Predictions of a model fitted to DFT for real and hypothetical materials.

ML-hybrid DFT (HSE06) run on RhY6O12 (space group No. 148) finished: effective mass (holes) = 5.0 m_e
an ML model of a learned potential run on a-Al0.75Si0.25O1.1N0.35 finished: mass per unit volume = 2.88 g cm⁻³
ML-r2SCAN+rVV10 with HSE06 band edges run on ScNa2SbS4 (space group No. 74), magnesium replacing sodium, under the most favorable growth conditions for the defect (remark: further charges may be stable) finished: formation energy (EF = Eg/2) = 0.46 eV
ML-r2SCAN with hybrid band edges run on amorphous Ti0.6Si0.4Se2 on monolayer MoS2 (remark: a learned potential made the glass; this method failed a lab check) finished: conduction-band offset ΔEc (insulator relative to the semiconductor) = 0.99 eV
ML-r2SCAN+rVV10 with HSE06 band edges run on Mo(110) on SnO2(101) finished: n-type SBH = -0.31 eV
ML-DFT (r2SCAN) run on (11-2)-oriented Ta2ThCaO8 surface (space group No. 8) finished: E_surf = 1.12 J m-2
ML-HSE06, on the structure from r2SCAN run on Nd2La2Ba3O9 (space group No. 4) finished: high-frequency dielectric constant (HSE06) = 3.80
ML-DFT (r2SCAN) run on Y5Ta21C7S25 (space group P21/m) (remark: without LO-TO splitting) finished: highest optical phonon frequency at Γ = 697 cm⁻¹
ML-DFT (r2SCAN) run on (10-11)-oriented Ir2SrO6 surface (space group No. 162), from the bulk band edges finished: E_vac − E_VBM = 5.48 eV
ML-r2SCAN+D3 run on amorphous Ge28Si21Sb6Se28S17 (remark: a learned potential made the glass) finished: estimated Eg (without band tails) = 1.52 eV
an ML model of a dielectric-dependent hybrid+SOC run on interface of PbHfO3 with KxAg1−xSbO3 (x = 0.5), strained to NdScO3 (001) (remark: this method failed a lab check) finished: electron barrier from the first layer into the second layer = -2.55 eV
ML-DFT (r2SCAN) run on BiGa(BO3)2 (space group C2), (001) surface finished: E_surf = 0.72 J m-2